## SrAg5In (space group I-4m2)
ML-r2SCAN, quasi-harmonic to first order results
r2SCAN-calculated average linear thermal expansivity at T = 300 K: 20.8 10⁻⁶/K

## Mg2ZrTiN4 (space group P2/m), Mg on Ti's site
ML-DFT-HSE06 results
remark: further charges may be stable
E(0/-1) - E_VBM: 0.00 eV

## Hg in Ir at 550 K
ML-DFT-r2SCAN results
ΔG_seg (bulk → GB): -1.00 eV

## monoclinic KNa₅Ba₃O₆ (space group P2₁/m, #11)
ML-DFT-r2SCAN results
ion-clamped dielectric constant (r²SCAN): 3.42

## tetragonal ZrTaIr₄ (space group I4mm, #107)
ML-DFT-r2SCAN results
predicted VBM–CBM gap: 0.00 eV

## cubic ZnIn₂O₄ (space group Fd3̄m, #227), Cl_O
ML-DFT-HSE06 results
remark: further charges may be stable
E(+1/0) - E_VBM: 2.92 eV

## Mg6TeRuSe (space group Cmmm)
ML-DFT-r2SCAN results
intrinsic resistivity at 300 K: 55 micro-ohm cm

## monoclinic Na₂Ti₄Bi₂CO₁₀ (space group P2₁, #4)
ML-r2SCAN+rVV10 results
predicted VBM–CBM gap: 2.09 eV